Estimated by a model fitted to DFT

Task: estimate the ML-r²SCAN+rVV10 result for a cubic Nb3Pt (111)/cubic Ni3Si (111) junction.
Answer: work of separation 4.16 J/m²

Task: estimate the ML-r²SCAN+rVV10 result for the Cu (001)/anti-CdI2-type Nb2C (01−12) interface (remark: this method has passed no lab check, and failed one on pairs that react).
Answer: work of separation 3.17 J/m²